# Machine-learning estimates (not simulated directly)

We ran ML-HSE06 on HoCdRhO4 in No. 74 (remark: 4f levels left out) and found that its estimated energy gap is 2.5 eV.

When Na2SiS3 in No. 36 is calculated with ML-GW (G₀W₀@r2SCAN), the estimated energy gap is 5.3 eV.

When Li2ZrTi4N6 in No. 194 is calculated with ML-HSE06, the estimated energy gap is 0.0 eV.

We ran ML-DD-RSH-CAM with spin-orbit coupling on Ag3SbSe3 in No. 161 and found that its estimated energy gap is 1.3 eV.

We ran ML-HSE06 on Cu2MnSe2 in No. 216 and found that its estimated energy gap is 1.5 eV.

We ran ML-HSE06 on Li2MgNb4O8 in No. 189 and found that its estimated energy gap is 2.3 eV.

When NaTm2Cu3Te5 in No. 63 is calculated with ML-HSE06 (remark: 4f levels left out), the estimated energy gap is 1.3 eV.

We ran ML-HSE06+D3 on ordered Zn0.8Mg0.2Te in No. 160 and found that its estimated energy gap is 2.3 eV.

When Ce2Zr4Mn3Ru3O24 in No. 58 is calculated with ML-HSE06, the estimated energy gap is 1.3 eV.

We ran ML-HSE06 on Nd3Ti4O12 in No. 62 (remark: 4f levels left out) and found that its estimated energy gap is 0.9 eV.

When Ba3La5MgGa10 in No. 148 is calculated with ML-HSE06, the estimated energy gap is 0.0 eV.

We ran ML-HSE06 on Na2CaHgF6 in No. 146 and found that its estimated energy gap is 5.1 eV.

We ran an ML model of an optimally tuned hybrid with spin-orbit coupling on Sr3MgAl6Fe2Sn4O24 in Cm and found that its estimated energy gap is 5.4 eV.

We ran ML-HSE06 on Bi12TiSe20 in I23 and found that its estimated energy gap is 1.5 eV.

We ran ML-HSE06 on Ca11Al2Ge17O48 in No. 1 and found that its estimated energy gap is 4.8 eV.

We ran ML-HSE06 on Mg2Sc3TiS8 in R-3m and found that its estimated energy gap is 1.8 eV.